Every entry in this file is a machine-learned estimate of what the listed functional would return, not a calculated or measured result. Some random noise has been added.

The value we adopt for the estimated HSE06 pair binding energy (neutral charge states, negative if unbound) of an empty Ca lattice site next to an interstitial vanadium atom in CaF2 (Fm-3m) is 11.0 eV.
Estimated HSE06 puts the pair binding energy (energy of the isolated neutral defects minus that of the neutral pair) for the Cr_Ga substitutional defect as a nearest neighbour of one Co atom in an interstitial position in GaAs at about 1.2 eV.
For a complex of a single vanadium atom replacing Ga and the Ru interstitial at nearest-neighbour separation in InGaAs2, the estimated HSE06 neutral complex binding energy is about 1.4 eV.
For the pairing energy (isolated neutral defects minus neutral pair, positive if bound) for the Mg_Si substitutional defect next to the Nb interstitial in SiC (P63mc), the estimated HSE06 value is 4.0 eV.
